Estimates, from a fitted model

# ML-estimated modulus of elasticity [GPa]; ML-estimated enthalpy of formation ΔH_f [eV/atom]
Zr0.12Ti0.88B2 = 557 -1.1
LuIr3C = 266 -0.49
Ru0.7Au0.3 = 286 0.19
DyTi2 = 72 -0.02
Zr2CO = 303 -2.1
B0.591Se1.379Ti = 105 -1.2
MnGa2 = 150 -0.19
RhB2 = 302 -0.26
Sb0.05Pb0.95O = 45.8 -1.2
Co13Ru126 = 453 0.03
MgP2 = 68 -0.53
H6C6SeN = 13.0 0.07
Eu2Si2O7 = 151 -3.4
CrCuRh = 210 -0.05
NbSbSe = 160 -0.61
Yb2CrO6 = 124 -2.9